Estimates from a network trained on simulations

Q: What does ML-evGW0 give for MoN4Sr3 in C2/c, #15?
A: The predicted bandgap energy is 3.61 eV.

Q: What does ML-r2SCAN+rVV10 give for K3Mg5P11Si2Sn3 in P1, #1?
A: The predicted bandgap energy is 1.68 eV.

Q: What does ML-r2SCAN+U give for BaNiO6Se2 in Pnma, #62 (absolute temperature 300 K)?
A: The isotope-pure lattice thermal conductivity (LTC) is 1.78 W m-1 K-1.

Q: What does ML-r2SCAN give for La6Cu2NiSn12Rh9 in P-31m?
A: The enthalpy of formation is -0.71 eV/atom.

Task: estimate the ML-r2SCAN result for Mg2MoW2O10 in Cc (at 300 K).
Answer: isotope-pure lattice thermal conductivity (LTC) 6.3 W m-1 K-1

Task: estimate the ML-r2SCAN result for the CaSi–a-ZrO2 interface, with 7 interfacial O atoms per nm² (remark: a learned potential made the glass).
Answer: rigid work of separation 3.14 J/m2

Task: estimate the ML-r2SCAN+rVV10 result for cubic LiCl(100) on top of L-Mg2NF(001) (remark: this method failed a lab check).
Answer: work of separation (WoS) 0.57 J/m2

Q: What does ML-r2SCAN+rVV10 give for amorphous Zr90W10 oxide (remark: a learned potential made the glass)?
A: The formation energy per atom is -3.47 eV/atom.

Q: What does ML-r2SCAN with hybrid band edges give for the Ge/a-Y2Zr2O7 interface (remark: a learned potential made the glass; this method failed a lab check)?
A: The conduction band discontinuity (Y2Zr2O7 relative to Ge) is 2.44 eV.

Q: What does ML-r2SCAN+rVV10 with HSE06 band edges give for cubic ZrOS(100) grown on rhombohedral AlF3(01-12)?
A: The valence band offset ΔEv (positive if lower in AlF3) is 5.44 eV.

Q: What does ML-HSE06 give for zirconium phosphate sulfate in P-1, #2?
A: The predicted bandgap energy is 6.20 eV.

Q: What does ML-r2SCAN give for H solute in Ni at 650 K?
A: The grain boundary segregation free energy is -0.28 eV.